Estimated by a model fitted to DFT

We ran ML-estimated r2SCAN+rVV10 on Hf2Si(211) on a Pt(100) substrate and found that its W_sep is 5.6 J/m2.

We ran ML-estimated r2SCAN+rVV10 on tetragonal MoO2(100) on a Cu2SnTe3(101) substrate and found that its W_sep is 0.6 J/m2.

We ran ML-estimated r2SCAN+rVV10 on Nb5Se4(110) on an AgAlSe2(110) substrate (remark: this method failed a lab check: work of separation) and found that its W_sep is 0.7 J/m2.

We ran ML-estimated r2SCAN+rVV10 on IrO2(100) on a SrCaGe(100) substrate (remark: this method failed a lab check: work of separation) and found that its W_sep is 2.8 J/m2.

We ran ML-estimated r2SCAN+rVV10 on P6/mmm YGa2(11-20) on I4/mcm CuAl2(110) and found that its W_sep is 2.3 J/m2.

We ran ML-estimated r2SCAN+rVV10 on P42/mnm ZnSb2O6(100) on R-3m Ba2PCl(10-14) and found that its W_sep is 1.6 J/m2.

When K2Te(110) on a PbBi2S4(001) substrate is calculated with ML-estimated r2SCAN+rVV10, the W_sep is 0.5 J/m2.

When FeRh(100) on a BaAg5(0001) substrate is calculated with ML-estimated r2SCAN+rVV10, the W_sep is 2.5 J/m2.

We ran ML-estimated r2SCAN+rVV10 on Co2MnGe(111) on a Cu(111) substrate and found that its W_sep is 3.6 J/m2.

We ran ML-estimated r2SCAN+rVV10 on CoSi(110) on a cubic HfO2(110) substrate (remark: this method failed a lab check: work of separation) and found that its W_sep is 1.5 J/m2.

When ZrSi2(001) on a LaMg2(110) substrate is calculated with ML-estimated r2SCAN+rVV10, the W_sep is 2.2 J/m2.

When I41md NbP(101) on Fm-3m CeO2(111) is calculated with ML-estimated r2SCAN+rVV10 (remark: this method failed a lab check: work of separation), the W_sep is 1.9 J/m2.